{"formula": "monoclinic BaLiGaTe₃", "sg": "P2₁/m, monoclinic", "case": "Li-on-Ba antisite", "xc": "ML-r2SCAN+rVV10 with HSE06 band edges", "remark": "further charges may be stable", "acceptor ionization energy (0/1-) [eV]": 0.12}
{"formula": "monoclinic ScInF₄", "sg": "C2/c, monoclinic", "case": "missing F atom", "xc": "ML-r2SCAN with HSE06 band edges", "remark": "further charges may be stable", "acceptor ionization energy (0/1-) [eV]": 2.46}
{"formula": "orthorhombic strontium hydride", "sg": "Pnma, orthorhombic", "case": "missing H atom", "xc": "ML-hybrid DFT (HSE06)", "remark": "further charges may be stable", "acceptor ionization energy (0/1-) [eV]": 4.09}
{"formula": "BaSrZn2O2S2", "sg": "P3m1", "case": "S vacancy", "xc": "ML-DD-RSH-CAM", "remark": "further charges may be stable", "acceptor ionization energy (0/1-) [eV]": 4.19}
{"formula": "tetragonal NaAg₃TiO₄", "sg": "I4₁/a, tetragonal", "case": "O self-interstitial", "xc": "ML-r2SCAN with HSE06 band edges", "remark": "further charges may be stable", "acceptor ionization energy (0/1-) [eV]": 1.29}
{"formula": "orthorhombic Ac₃FeO₆", "sg": "Cmc2₁, orthorhombic", "case": "missing O atom", "xc": "ML-DD-RSH-CAM", "remark": "further charges may be stable", "acceptor ionization energy (0/1-) [eV]": 5.22}
{"formula": "orthorhombic Ni₃WN₄", "sg": "Pmn2₁, orthorhombic", "case": "Mn on the Ni site", "xc": "ML-r2SCAN with HSE06 band edges", "remark": "further charges may be stable", "acceptor ionization energy (0/1-) [eV]": 2.19}
{"formula": "monoclinic Ca₃Al₂P₄", "sg": "C2/c, monoclinic", "case": "Li on the Ca site", "xc": "ML-DD-RSH-CAM", "remark": "further charges may be stable", "acceptor ionization energy (0/1-) [eV]": 0.01}
{"formula": "AgMgAlTe3", "sg": "Cm", "case": "Te vacancy", "xc": "ML-DD-RSH-CAM", "remark": "further charges may be stable", "acceptor ionization energy (0/1-) [eV]": 1.47}
{"formula": "Ge3N4", "sg": "P31c", "case": "Ge vacancy", "xc": "ML-hybrid DFT (HSE06)", "remark": "further charges may be stable", "acceptor ionization energy (0/1-) [eV]": 2.58}
{"formula": "GaN", "sg": "P63mc", "case": "Mg on Ga's site", "xc": "ML-DD-RSH-CAM", "remark": "further charges may be stable", "acceptor ionization energy (0/1-) [eV]": 0.62}
{"formula": "rhombohedral Ba₃Al₃P₅", "sg": "R-3c, rhombohedral", "case": "Si on the P site", "xc": "ML-r2SCAN+rVV10 with HSE06 band edges", "remark": "further charges may be stable", "acceptor ionization energy (0/1-) [eV]": 0.82}
{"formula": "As2Te3", "sg": "C2/m", "case": "P on Te's site", "xc": "ML-hybrid DFT (HSE06)", "remark": "further charges may be stable", "acceptor ionization energy (0/1-) [eV]": 0.03}
{"formula": "rhombohedral TlLuTe₂", "sg": "R-3m, rhombohedral", "case": "Hf on the Lu site", "xc": "ML-hybrid DFT (HSE06)", "remark": "further charges may be stable", "acceptor ionization energy (0/1-) [eV]": 0.84}
{"formula": "tetragonal BaSnS₄", "sg": "P4/nbm, tetragonal", "case": "F on the S site", "xc": "ML-DD-RSH-CAM", "remark": "further charges may be stable", "acceptor ionization energy (0/1-) [eV]": 1.30}
{"formula": "GaTeCl", "sg": "Pnnm", "case": "Mg on Ga's site", "xc": "ML-hybrid DFT (HSE06)", "remark": "further charges may be stable", "acceptor ionization energy (0/1-) [eV]": 0.83}
{"formula": "orthorhombic ordered In₀.₂Al₀.₈Sb", "sg": "Imm2, orthorhombic", "case": "N on the In site", "xc": "ML-hybrid DFT (HSE06)", "remark": "further charges may be stable", "acceptor ionization energy (0/1-) [eV]": 0.78}
{"formula": "LaAsS3", "sg": "P21/m", "case": "F on S's site", "xc": "ML-hybrid DFT (HSE06)", "remark": "further charges may be stable", "acceptor ionization energy (0/1-) [eV]": 1.18}
{"formula": "trigonal NaTlRuF₆", "sg": "P312, trigonal", "case": "F self-interstitial", "xc": "ML-r2SCAN with HSE06 band edges", "remark": "further charges may be stable", "acceptor ionization energy (0/1-) [eV]": 1.19}
{"formula": "tetragonal Ag₂GaBiSe₄", "sg": "I-4, tetragonal", "case": "Cr on the Ga site", "xc": "ML-hybrid DFT (HSE06)", "remark": "further charges may be stable", "acceptor ionization energy (0/1-) [eV]": 0.61}
{"formula": "tetragonal SrBe₂N₂", "sg": "I4/mcm, tetragonal", "case": "Li on the Sr site", "xc": "ML-hybrid DFT (HSE06)", "remark": "further charges may be stable", "acceptor ionization energy (0/1-) [eV]": 0.35}
{"formula": "monoclinic SrCu₂Sn₂Te₄", "sg": "Cm, monoclinic", "case": "Sr-on-Cu antisite", "xc": "ML-r2SCAN+rVV10 with HSE06 band edges", "remark": "further charges may be stable", "acceptor ionization energy (0/1-) [eV]": 0.78}
{"formula": "trigonal ordered Mg₀.₂Zn₀.₈O", "sg": "P3m1, trigonal", "case": "N on the O site", "xc": "ML-r2SCAN with HSE06 band edges", "remark": "further charges may be stable", "acceptor ionization energy (0/1-) [eV]": 1.58}
{"formula": "triclinic Er₂Tl₂Sn₃O₁₂", "sg": "P1, triclinic", "case": "Sb on the Sn site", "xc": "ML-hybrid DFT (HSE06)", "remark": "further charges may be stable; 4f levels left out", "acceptor ionization energy (0/1-) [eV]": 2.81}